Estimates from a network trained on simulations for known or invented materials (not calculations)

crystal, space group, theory, absorptive part of the interband relative permittivity at 3 eV
Ir5Zn6 intermetallic, Immm, ML-r2SCAN meta-GGA, 11
CaPd3Rh4 intermetallic, R-3m, ML-r2SCAN meta-GGA, 13
ScRhMn4 intermetallic, Cmcm, ML-r2SCAN meta-GGA, 15
Sr5Mg intermetallic, Cmmm, ML-r2SCAN meta-GGA, 2.8
Y4Pd3Ga16 intermetallic, P4/mmm, ML-r2SCAN meta-GGA, 18
TiNbMnRu intermetallic, P4mm, ML-r2SCAN meta-GGA, 31
EuCo2Al9 intermetallic, P6/mmm, ML-r2SCAN meta-GGA, 22
Si2BP, R3m, ML-r2SCAN meta-GGA, 11
RuCoFeTiPr, P2_1/m, ML-r2SCAN meta-GGA, 20
La2YZn9Ga6 intermetallic, Pm, ML-r2SCAN meta-GGA, 19
SrPtAgGe2, I-4m2, ML-r2SCAN meta-GGA, 10
SiNi5Ga2, I4/mmm, ML-r2SCAN meta-GGA, 9